Surrogate-model predictions

According to ML-estimated HSE06, a Na dopant on a Ge site neighboring a Si dopant on a Ge site (NaGe–SiGe) in quartz-type germanium oxide has a binding energy (positive if they attract) (Na_Ge(0) + Si_Ge(0) → Na_Ge–Si_Ge(0)) of 0.68 eV.
According to ML-HSE06, substitutional Ag neighboring substitutional Be (AgC–BeC) in cubic diamond (carbon) has a binding energy (positive if they attract) (Ag_C(+1) + Be_C(0) → Ag_C–Be_C(+1)) of 6.63 eV.
According to surrogate HSE06, a Sr dopant on a Hf site neighboring a Te dopant on an O site (SrHf–TeO) in m-hafnium dioxide has a binding energy (positive if they attract) (Sr_Hf(-2) + Te_O(0) → Sr_Hf–Te_O(-2)) of 0.74 eV.
According to ML-HSE06, a Ge dopant on a Ga site neighboring an Y dopant on a Ga site (GeGa–YGa) in β-gallia has a binding energy (positive if they attract) (Ge_Ga(+1) + Y_Ga(0) → Ge_Ga–Y_Ga(+1)) of 0.05 eV.